Estimates, from a fitted model

Each compound, then its ML-estimated electrical resistivity [μΩ cm]
Co8.41Cu0.59Se8: 158
Mo2GeSi: 64
EuIn0.9Ge0.1Pd: 34.7
Er0.03Sm0.97: 116
EuTaIn: 131
ordered ScSe0.2S0.8: 54
Ga0.2Al0.8: 6.4
SrFe2As0.46P1.54: 122
LaSb2Ru2: 90
CeAl0.4Si1.6: 83
Co4Se: 134
MnNiAs: 149
ErAl7.22Fe4.78: 74
Fe0.99Ga0.01: 12.9
Mn2GeC: 75
DyGe2Ru2 (space group I4/mmm): 42.4
CCo2LaO2: 148
ZrMn4Al8: 77
LaFe2B2: 78
LaPd2Ni9: 21.4
YHfNbTaC4: 62
Ta5In8Ga2Se3: 108
Ni4Sb10.95Sn1.05: 44.8
FeCu3N: 104
TaPt2Pb2: 117
Pb7Ru3 (space group Im-3m): 112
LaOsSb3: 145
Ce0.91Fe3.4Ru0.6Bi11.97: 220
CuCr2As2: 162
Rb0.92K0.08Ni2Se2: 204
EuRh5: 27.5
HfAl2Ga2: 30.4